Predictions of a model fitted to DFT for real and hypothetical materials:

When SrB4O7 [Pmn21] is calculated with ML-DFT (r2SCAN), the largest effective transverse piezoelectric coefficient of a clamped film is 0.61 C/m2.
We ran ML-r2SCAN+U and HSE06 on MnPNbO6 [P-6m2] and found that its largest effective transverse piezoelectric coefficient of a clamped film is 0.77 C/m2.
When S2RhO7As [Cm] is calculated with ML-r2SCAN and HSE06, the largest effective transverse piezoelectric coefficient of a clamped film is 0.48 C/m2.
We ran ML-r2SCAN+rVV10 and r2SCAN on ZnMgS2 [Cm] and found that its largest effective transverse piezoelectric coefficient of a clamped film is 0.305 C/m2.
When Al4C2TeS [I-4] is calculated with ML-DFT (r2SCAN), the largest effective transverse piezoelectric coefficient of a clamped film is 0.219 C/m2.
When K3AsO10S2 [P21] is calculated with ML-DFT (r2SCAN), the largest effective transverse piezoelectric coefficient of a clamped film is 0.191 C/m2.
We ran ML-DFT (r2SCAN) on In2AgCsS4 [Fmm2] and found that its largest effective transverse piezoelectric coefficient of a clamped film is 0.261 C/m2.
We ran ML-DFT (r2SCAN) on InBi3O6 [Cmc21] and found that its largest effective transverse piezoelectric coefficient of a clamped film is 2.00 C/m2.
We ran ML-DFT (r2SCAN) on In2AuYS4 [Fmm2] and found that its largest effective transverse piezoelectric coefficient of a clamped film is 0.64 C/m2.
When BaAg2GeS4 [I-42m] is calculated with ML-DFT (r2SCAN), the largest effective transverse piezoelectric coefficient of a clamped film is 0.151 C/m2.
We ran ML-r2SCAN+U and HSE06 on VScRuO6 [P42nm] and found that its largest effective transverse piezoelectric coefficient of a clamped film is 1.45 C/m2.
We ran ML-r2SCAN+U+rVV10 and HSE06 on TaO(OH) [R3m] and found that its largest effective transverse piezoelectric coefficient of a clamped film is 1.55 C/m2.
When ScGaZnS2Se2 [P1] is calculated with ML-r2SCAN+rVV10 and r2SCAN, the largest effective transverse piezoelectric coefficient of a clamped film is 0.219 C/m2.
We ran ML-DFT (r2SCAN) on Mo2SrRaO8 [I-4m2] and found that its largest effective transverse piezoelectric coefficient of a clamped film is 0.080 C/m2.
We ran ML-r2SCAN and HSE06 on Zr2CuCaO7 [Ama2] and found that its largest effective transverse piezoelectric coefficient of a clamped film is 1.36 C/m2.
We ran ML-DFT (r2SCAN) on CuAg2AsS4 [I-4] and found that its largest effective transverse piezoelectric coefficient of a clamped film is 0.53 C/m2.